Provenance: each value below was estimated by a machine-learned model emulating the named method, and none was calculated or measured. Some random noise has been added.

Our surrogate r2SCAN+rVV10 estimate of the relaxed interfacial work of separation for an overlayer of Al(111) on calcium hexaboride-structured LaB<sub>6</sub>(111) with 1.0e15 atoms/cm² of N at the buried interface (remark: this method has passed no lab check, and failed one on pairs that react) is about 1.31 J/m^2.
This section concerns Bi substituting for Mo immediately neighbouring Cr at a site normally held by Te in 1L-MoTe<sub>2</sub>, whose pair dissociation energy (energy needed to split the neutral pair into isolated neutral defects) in surrogate HSE06 is about 1.6 eV.
What does surrogate HSE06 give for the interstitial detachment energy (cost of moving the added interstitial far from the cluster, all species neutral) of the defect in Si made by adding Na at an interstitial site to a vacancy decorated with four Ge on adjacent substitutional sites? about 2.02 eV.
Density functional theory with surrogate r2SCAN puts the segregation energy (dopant energy at the best interface site minus that inside the semiconductor) for a single P atom replacing Si at the Ga (α-gallium)/Si(100) interface (remark: an idealized interface) at -1.33 eV.
In surrogate r2SCAN, the separation energy per unit area (after relaxation, impurity kept on the side that minimizes the energy) associated with Ir(111) on delafossite-structured PtCoO<sub>2</sub>(01-12) with 8.7 atoms/nm² of S trapped beneath the film (remark: not checked against measurements) is 0.8 J/m^2.
Method: surrogate HSE06; property: pairing energy (neutral pair from neutral constituents, energy cost of separating the pair); structure: Co replacing Ge complexed with La replacing Si (Co_Ge–La_Si) in zinc blende Si0.5Ge0.5 (ordered alloy); value: 1.73 eV.
Question: For Te on N's site next to interstitial Nb in wurtzite AlN (P63mc), what is the association energy (energy cost of separating the pair) for neutral pair from neutral constituents in surrogate HSE06? Answer: 0.2 eV.
This section concerns the fluorine–selenium complex (F_Si–Se_Si) in Si, whose binding energy of the complex (neutral pair from neutral constituents, energy released on pairing) in surrogate HSE06 is 2.6 eV.
What does surrogate r2SCAN give for the relaxed separation work of Bi(0001) on B-type pentoxide-structured Nb<sub>2</sub>O<sub>5</sub>(111) with H at a coverage of 0.33 ML trapped beneath the film (remark: not checked against measurements)? 0.2 J/m^2.
If you need the pair binding energy for neutral pair from neutral constituents (positive means attraction) for an O–O defect pair (O_F–Oᵢ) in CaF₂ (Fm-3m), surrogate HSE06 gives about 2.2 eV.
The value we adopt for the surrogate r2SCAN segregation energy (best interface site versus semiconductor bulk, negative values favour pile-up) of Na at an interstitial site at the boundary between Si(111) and a film of Ti<sub>5</sub>Sn<sub>3</sub> (remark: an idealized interface) is -0.79 eV.
For the binding energy E_b for neutral defects (> 0 is attractive) for a F–Li defect pair (F_Ge–Li_i) in diamond-cubic Ge (Fd-3m), the surrogate HSE06 value is 1.7 eV.
If you need the impurity-modified work of separation for NiAl(110) on W5Si3-structured Mo<sub>5</sub>Si<sub>3</sub>(101) with 6.7 atoms/nm² of Cl trapped beneath the film (remark: this method has passed no lab check, and failed one on pairs that react), surrogate r2SCAN+rVV10 gives about 0.4 J/m^2.
For the Au_Zr–Na_Hf center in hafnium zirconium oxide (HfZrO4) (Pc, atomically ordered alloy), surrogate HSE06 gives the pair binding energy for neutral pair from neutral constituents (isolated defects minus complex) as 0.9 eV.
